compound, symmetry, method, Young's modulus E [GPa]
BaLaAlMoO6, P21/m, ML-r2SCAN+U, 232
Mn2Ta3Si2, P321, ML-DFT (r2SCAN), 260
MnScGaS4, Imma, ML-DFT (r2SCAN), 97
NbZrAg, I4mm, ML-DFT (r2SCAN), 123